# Learned estimates of DFT results for real and hypothetical materials

1. CdF2(110) [Fm-3m] on LiNbO2(0001) [P63/mmc]: ML-r2SCAN+rVV10 (remark: this method failed a lab check) work of separation per unit area 1.64 J/m2
2. Ca2Pt3O8(0001) [R-3m] on BaPdS2(110) [Cmcm]: ML-r2SCAN+rVV10 (remark: this method failed a lab check) work of separation per unit area 0.97 J/m2
3. Na(110) [Im-3m] on Al2O3(01-12) [R-3c], lattice match 2: ML-r2SCAN+rVV10 (remark: this method failed a lab check) work of separation per unit area 0.64 J/m2
4. PtTe2(0001) [P-3m1] on CuGaSe2(101) [I-42d]: ML-r2SCAN+rVV10 (remark: this method failed a lab check) work of separation per unit area 0.31 J/m2
5. SrGa2Te4(010) [Cccm] on CaMg2Sb2(0001) [P-3m1]: ML-r2SCAN+rVV10 (remark: this method failed a lab check) work of separation per unit area 0.58 J/m2
6. I41md NbAs(001) on Pna21 CdP2(100): ML-r2SCAN+rVV10 (remark: this method failed a lab check) work of separation per unit area 2.41 J/m2
7. Fm-3m Pd(111) on Fm-3m NiSi2(110): ML-r2SCAN+rVV10 (remark: this method failed a lab check) work of separation per unit area 4.16 J/m2
8. ZrGe(010) [Pnma] on NiSi(011) [Pnma]: ML-r2SCAN+rVV10 (remark: this method failed a lab check) work of separation per unit area 2.58 J/m2